Output of a DFT surrogate for known or invented materials (not calculations).

ML-r²SCAN run on Na2TiAl7Fe10Pd3 (space group Pbam, orthorhombic) finished: ωp = 2.74 eV
ML-HSE06 run on Cs2Ni3S4 (space group P63/mmc, hexagonal), (10-10)-oriented surface, from the bulk band edges finished: ionization energy = 4.18 eV
ML-r²SCAN+rVV10 run on cubic Ca3BiN(110) with an orthorhombic SrSn(010) overlayer (remark: this method failed a lab check) finished: work of separation = 0.77 J m⁻²
ML-BEEF-vdW, on RPBE's structures run on Cu13Ga2 (space group P-1, triclinic), (111)-oriented surface finished: adsorption energy ΔE_O calculated with the BEEF-vdW functional = 0.48 eV